Approximate values: calculated results with some random noise added.

Based on approximate HSE06 hybrid DFT, the binding energy (Mg_{Si}[2-] + O_{i}[0] ⇌ (Mg_{Si}-O_{i})[2-], isolated defects minus complex) for a nearest-neighbor O_{i}–Mg_{Si} pair in 4H-CSi (P6_3mc) is estimated at 0.35 eV.
At the approximate r2SCAN+rVV10 with HSE06 band edges level, the Schottky barrier to the conduction band for cubic LaPb3(110)/cubic AlSb(110) (remark: this method failed a lab check: a barrier's change between two metals on one substrate) is about 1.1 eV.
For interstitial F next to interstitial H in wurtzite GaN (P63mc) (remark: F_i–H_i can rearrange into a lower defect; F_i can rearrange into a lower defect), the approximate HSE06 hybrid DFT binding energy (neutral defects, isolated defects minus complex) is about 3.42 eV.
Within approximate HSE06 hybrid DFT, the migration energy for two-dimensional diffusion in the (0 0 1) plane for Ti_{i} migration in wurtzite AlN (P6_3mc, +2 charge state, unpaired electrons: 2) (remark: r2SCAN's barrier changed by +0.32 eV from the smaller supercell to the larger, so it may not be converged in the cell's size; The lowest form's or the saddle's largest moves, in the smaller cell and then in HSE06, add up to over 0.8 Å, so HSE06's value is less sure) comes to 2.2 eV.
For the Ga–vacancy pair moving on the Al sublattice in θ-Al2O3 (C2/m, -3 charge state), the energy barrier for migration along [0 1 0] at the approximate r2SCAN meta-GGA level of theory is about 1.99 eV.
In this work, the barrier height for electrons going from Zn0.5Mg0.5S0.5Se0.5 to Zn0.875Cd0.125S0.5Se0.375Te0.125 for the Zn0.5Mg0.5S0.5Se0.5/Zn0.875Cd0.125S0.5Se0.375Te0.125 interface, strained to GaAs (001) at the approximate HSE06 + spin-orbit coupling level is about -0.3 eV.
Approximate HSE06 + spin-orbit coupling barrier height for holes going from GaSb to In0.75Al0.1875Ga0.0625As for the GaSb/In0.75Al0.1875Ga0.0625As interface, strained to GaSb (110): 0.93 eV.
System: a nearest-neighbor N_{i}–Nb_{Hf} pair in monoclinic HfO2 (P2_1/c) (remark: Nb_Hf–N_i can rearrange into a lower defect; N_i can rearrange into a lower defect); functional: approximate HSE06 hybrid DFT; binding energy (neutral defects, isolated defects minus complex): about 2.0 eV.
Turning to the boron impurity occupying silicon site 1 in plane 4, surrounded by 4 Si, at an amorphous Zr0.50Si0.50 contact on silicon (sample 3), the approximate r2SCAN (VASP, relaxed) segregation energy relative to the bulk amounts to -0.52 eV.
Method: approximate r2SCAN+rVV10 with HSE06 band edges; property: barrier height for holes going from SnSe2 to CdCl2; structure: the 2D heterostructure CdCl2/SnSe2 (remark: this method failed a lab check: barrier for holes); value: 2.2 eV.
In this work, the lowest obtained energy ΔE_min at 4.72 Å defect spacing and charge 0, measured from the closest-pair configuration for a nearest-neighbor N_{O}–F_{O} pair in monoclinic HfO2 (P2_1/c) at the approximate r2SCAN meta-GGA level is 0.2 eV.
Modelling the Ge-site B impurity in an a-Ti0.50(Si,Ge)0.50 film contacting Si0.5Ge0.5 (site 3 of sample 3, coordination shell of 5 Ti and 2 Ge) with approximate HSE06 + spin-orbit coupling, one finds that the ΔSBH for electrons is -0.04 eV.
Modelling the N–vacancy pair moving on the O sublattice in monoclinic O2Zr (P2_1/c, +1 charge state) with approximate HSE06 hybrid DFT, one finds that the highest saddle-point energy for solute jumps is 2.0 eV.
